Machine-learning estimates, not calculations

{"formula": "P63/mmc Sc2O2S(0001) on Fm-3m Li3Sb(111)", "xc": "estimated r2SCAN+rVV10", "work of separation per unit area [J m-2]": 0.74}
{"formula": "Ba(110)/VN(110) stack", "xc": "estimated r2SCAN+rVV10", "remark": "this method has passed no lab check, and failed one on pairs that react", "interface separation energy [J m-2]": 2.27}